Approximate values from a learned model for real and hypothetical materials.

Within ML-r2SCAN meta-GGA, amorphous Mg46Al36Si10Ti8 oxide (remark: a learned potential made the glass) is found to have a formation energy E_f of -3.0 eV/atom.
Within ML-r²SCAN+rVV10, the (10-14) surface plane of rhombohedral NaBiSe₂ (space group R-3m, no. 166) is found to have a valence band maximum below the vacuum level of 5.0 eV.
Within ML-r2SCAN meta-GGA, orthorhombic U₃CdSi₄Pd₄Au₇ (space group Amm2, no. 38) is found to have a plasma energy of 2.2 eV.
Zr₅Te₄ (110) on top of ZrNi₃ (0001) was studied in ML-r²SCAN+rVV10 (remark: this method failed a lab check), where its W_sep equals 2.1 J m⁻².
amorphous Al57Si43 oxynitride with 5% N was studied in ML-r2SCAN meta-GGA (remark: a learned potential made the glass), where its formation energy E_f equals -2.9 eV/atom.
Within ML-r²SCAN with hybrid band edges, a film of amorphous Ba₀.₆Si₀.₄Se₁.₀₂N₀.₂₅ on GaN (remark: a learned potential made the glass; this method failed a lab check) is found to have an electron tunneling barrier of 1.4 eV.
Within ML-r2SCAN meta-GGA, amorphous SiO2/HfO2 with an oxide layer of 75% P and 25% Al (remark: a learned potential made the glass; this method failed a lab check; the HfO2 is largely crystalline) is found to have a Vt shift of -0.28 V.
monoclinic TiPbMoO₇ (space group P2₁/c, no. 14) was studied in ML-HSE06 hybrid DFT, where its estimated bandgap equals 2.7 eV.
Within ML-r2SCAN meta-GGA, the (11-20) surface plane of rhombohedral Mg₉Ge₂Se₈ (space group R3m, no. 160) is found to have a valence band maximum below the vacuum level of 4.8 eV.
Zn4Ni3Pd9 (space group P-6m2) was studied in ML-r2SCAN meta-GGA, where its bulk modulus K equals 168 GPa.
Within ML-r2SCAN meta-GGA, largely disordered Ir₃La on top of amorphous Al₂O₃ (remark: a learned potential made the glass; this method failed a lab check) is found to have a Φm,eff of 3.9 eV.
Within ML-r²SCAN+rVV10, amorphous H₆₄Zr₃₆ (2.310 g/cm3) (remark: a learned potential made the glass) is found to have a ΔEf of -0.6 eV/atom.